Estimates, from a fitted model

For each compound: ML-estimated thermal conductivity [W m⁻¹ K⁻¹]; ML-estimated Debye temperature [kelvin]; ML-estimated enthalpy of formation ΔH_f [eV/atom]; ML-estimated melting point T_m [kelvin]; ML-estimated shear modulus [gigapascals]
Mg3Sb1.95S0.05: 1.52 228 -0.50 1260 15
Bi4In2O9: 1.79 282 -1.4 1353 40
Sr3Li3Ga5Te3P6: 1.91 289 -0.9 1349 31
ordered Ba1.5Sr0.5SiO4: 1.84 367 -3.4 2047 43
CuCr1.3Sn0.7S4: 1.35 311 -0.71 1291 36
Ge0.2Sn0.8O2 (P42/mnm): 38.4 573 -2.0 1907 110
Zr0.9Y0.1O1.926 (Fm-3m): 2.87 551 -3.8 2432 90
Tl3Bi6As: 4.24 98.5 -0.05 526 11
Zr0.85Ti0.15CoSb: 11.4 394 -0.76 1860 80
Li0.75Na0.25BiSeO: 0.88 224 -1.2 1060 26
Ca1.008Mg0.984Fe0.005Mn0.0029Cu0.0001C2O6 (R-3): 5.8 584 -2.4 1313 47
RbLi2P: 2.72 304 -0.62 1037 15
VSiS3: 3.94 340 -1.0 1486 29
HfS0.02N1.31: 4.90 446 -1.8 2734 130
KRh: 31.9 159 0.22 843 10
CaSiN2Er0.014Eu0.006O0.03: 8.0 677 -1.5 2074 80
MgFe6O10: 7.4 580 -1.9 1724 69
LiNiGe (F-43m): 32.5 330 -0.38 1068 34
K3AsW3O13: 1.34 284 -2.2 1075 24
BaGa2SnS6: 0.91 251 -1.2 1281 20
Cs4GeI6: 0.346 102 -1.4 787 5.3
Tm3CoO6: 3.21 410 -3.3 2310 75
Sr4GdB3O10: 1.53 408 -3.3 1780 40
AlIn3As4: 7.1 267 -0.37 1267 32
CuF (copper(I) fluoride): 2.26 233 -1.2 867 14
Ti2Mn12P7: 3.88 492 -0.67 1578 90
GaAgW2Se8: 1.49 180 -0.41 1058 17
ZnAg2SiSe4: 0.426 204 -0.48 1113 17
ZrIr0.97Hg0.03Sb: 7.4 291 -1.0 2118 72
Cs2TcClO2F5: 0.68 138 -2.1 498 5.8
Zr0.4Ti0.6CoSb: 13.0 399 -0.70 1747 78
Y3(SiB2)2: 23.0 583 -0.75 2161 100